These calculated values have been blurred a little, so none is exact

According to approximate HSE06, the C_O-Va_O associate in monoclinic HfO2 (P21/c, no. 14) has a pairing energy (positive means attraction) for C_O′′ + Va_O^{•} → (C_O–Va_O)′ of 1.12 eV.